MoRhPt2 (space group Cmme) by ML-r2SCAN, from the Fermi surface => ⟨ħω_p⟩ 4.93 eV
A15 W, dilute Ga solute by ML-r2SCAN => E$_{sol}$ relative to the pure solute element 0.50 eV
NbP(001) contact on Na$_2$Se(111) by ML-r2SCAN+rVV10 with HSE06 band edges (remark: this method failed a lab check) => Φ$_{Bn}$ -0.14 eV
Al$_{10}$Co$_3$La$_2$PdTi$_2$ (space group P1, no. 1) by ML-r2SCAN => estimated VBM–CBM gap 0.00 eV
Ca$_3$CdS$_4$(2 1 0) surface (space group P$\bar{4}$3m, no. 215), from the bulk band edges by ML-r2SCAN => valence band maximum below the vacuum level 5.50 eV
KLi$_2$Mg$_2$NaS$_8$Si$_2$ (space group Pca2$_1$, no. 29) by ML-r2SCAN+rVV10 => electron effective mass m* 0.70 m_0
VTe$_2$/single-layer arsenene contact by ML-r2SCAN+rVV10 => unrelaxed work of separation W$_{sep}$ 0.26 J/m²
monolayer HfS2 on Tl(0001) by ML-r2SCAN+rVV10 => unrelaxed work of separation W$_{sep}$ 0.56 J/m²
P$_2$Rh (space group P2$_1$/c, no. 14), carbon-for-phosphorus substitution (C$_\text{P}$) by ML-r2SCAN with HSE06 band edges (remark: further charges may be stable) => transition level ε(0/1+) measured from the VBM 0.18 eV
FeLa$_3$Mo$_2$N$_8$ (space group Pna2$_1$, no. 33) by ML-r2SCAN => hole effective mass 5.5 m_0
HfO$_8$SnSr$_4$ (space group P4/mmm, no. 123) by ML-HSE06 => estimated VBM–CBM gap 4.66 eV
Ba$_2$Cu$_2$NdO$_8$Sb (space group P4/mmm, no. 123) by ML-r2SCAN (remark: 4f levels left out) => estimated VBM–CBM gap 0.25 eV
largely disordered TaNi on amorphous HfO2 by ML-r2SCAN (remark: a learned potential made the glass; this method failed a lab check) => WF_eff 3.91 eV
Ta$_2$O$_5$–Sc$_2$O$_3$–ZrO$_2$ glass (53.6 mol% Ta$_2$O$_5$, 25 mol% Sc$_2$O$_3$, 21.4 mol% ZrO$_2$) by ML-r2SCAN (remark: a learned potential made the glass) => total dielectric constant (electronic + ionic) 19.9
Si$_7$Sb$_{35}$Te$_{49}$Se$_9$ glass (at.%) by ML-r2SCAN+D3 (remark: a learned potential made the glass) => formation energy per atom (ΔE$_f$) -0.02 eV/atom
In$_2$Mg$_3$S$_6$(3$\bar{2}$$\bar{1}$2) surface (space group R3, no. 146) by ML-BEEF-vdW, on RPBE's structures => energy of adsorption E$_{ad}$ of carbon at the BEEF-vdW level 4.26 eV